Surrogate-model predictions

We ran estimated r2SCAN+rVV10 on a Pt3Te4(0001)/Ti3AlN(110) junction and found that its separation work is 2.5 J/m². We ran estimated r2SCAN+rVV10 on Ca(001) on BeAl2O4(100) (olivine structure) (remark: this method failed a lab check: a work of adhesion's change between two substrates) and found that its ideal work of separation (W_sep) is 1.8 J/m². When a Co2MnGa(110)/YbSi2(10-11) junction is calculated with estimated r2SCAN+rVV10, the separation work is 3 J/m². When a BiPO4(0001)/cubic C(110) junction is calculated with estimated r2SCAN+rVV10, the separation work is 1.2 J/m². When a TaAs2(10-1)/In(110) junction is calculated with estimated r2SCAN+rVV10, the separation work is 1 J/m². We ran estimated r2SCAN+rVV10 on a film of Cu(001) on B-terminated aluminium diboride-structured ScB2(11−21) (remark: this method has passed no lab check, and failed one on pairs that react) and found that its ideal work of separation (W_sep) is 3.4 J/m². We ran estimated r2SCAN+rVV10 on a Ta(111)/ZnSe(111)B junction (remark: this method failed a lab check: work of separation) and found that its separation work is 2.4 J/m². We ran estimated r2SCAN+rVV10 on a PtO2(010)/cubic ZrO2(110) junction and found that its separation work is 1 J/m². We ran estimated r2SCAN+rVV10 on a CaAl4O7(100)/TaBO4(110) junction and found that its separation work is 1.3 J/m². We ran estimated r2SCAN+rVV10 on Pm-3m TmIn3(111) on I4/mmm Sr2ZnN2(110) (remark: this method failed a lab check: work of separation) and found that its separation work is 1.2 J/m². When a SrRuO3(010)/AuI(001) junction is calculated with estimated r2SCAN+rVV10 (remark: this method failed a lab check: work of separation), the separation work is 0.6 J/m². We ran estimated r2SCAN+rVV10 on Fm-3m Cu(111) on Fdd2 Ag2O3(110) (remark: this method failed a lab check: work of separation) and found that its separation work is 3.5 J/m². We ran estimated r2SCAN+rVV10 on a Ta(110)/CuGaSe2(110) junction (remark: this method failed a lab check: work of separation) and found that its separation work is 2.5 J/m². When a TiSb2(110)/HfIr3(111) junction is calculated with estimated r2SCAN+rVV10, the separation work is 3.5 J/m². When a CrB(010)/SnSe(111) [Cmcm] junction is calculated with estimated r2SCAN+rVV10 (remark: this method failed a lab check: work of separation), the separation work is 2.7 J/m². When Pm-3m MgAu(100) on F-43m ZnSe(100) is calculated with estimated r2SCAN+rVV10 (remark: this method failed a lab check: work of separation), the separation work is 1.2 J/m². When an Au(100)/CuPN2(101) junction is calculated with estimated r2SCAN+rVV10 (remark: this method failed a lab check: work of separation), the separation work is 2 J/m². We ran estimated r2SCAN+rVV10 on a Bi2Se3(0001)/Sr4As2O(101) junction and found that its separation work is 0.6 J/m². When P4/nmm InBi(102) on Fd-3m LaRu2(111) is calculated with estimated r2SCAN+rVV10, the separation work is 2.2 J/m². We ran estimated r2SCAN+rVV10 on a PdSi(101)/Nd2O2S(0001) junction (remark: this method failed a lab check: work of separation) and found that its separation work is 1.1 J/m². When a Bi2Al4O9(010)/SrMg2Sb2(10-11) junction is calculated with estimated r2SCAN+rVV10, the separation work is 0.6 J/m². When an Ac(100)/cubic CdS(110) junction is calculated with estimated r2SCAN+rVV10 (remark: this method failed a lab check: work of separation), the separation work is 1.8 J/m². We ran estimated r2SCAN+rVV10 on a CaTi2O4(001)/IrO2(100) junction and found that its separation work is 3.2 J/m². We ran estimated r2SCAN+rVV10 on a Pt2Ge3(100)/Pt5Se4(001) junction and found that its separation work is 1.6 J/m².